Machine-learning estimates, not calculations

| compound | symmetry | system | functional | remark | result |
|---|---|---|---|---|---|
| orthorhombic hafnium oxide | Pca2_1 | (Lu_Hf–V_O) defect complex | ML-predicted DFT-HSE06 | shallow levels aren't counted | transition level below conduction band (0/-1) 1.71 eV |
| anatase titanium dioxide | - | (C_O–Si_Ti) defect complex | surrogate DFT-HSE06 | shallow levels aren't counted | transition level below conduction band (+4/+2) 0.47 eV |
| low quartz (silica) | - | (Li_i–Li_i) defect complex | ML-predicted DFT-HSE06 | shallow levels aren't counted | transition level below conduction band (+2/0) 2.81 eV |
| beta-gallium oxide | - | (Mo_Ga–P_O) defect complex | ML-estimated DFT-HSE06 | shallow levels aren't counted | transition level below conduction band (+3/+2) 2.86 eV |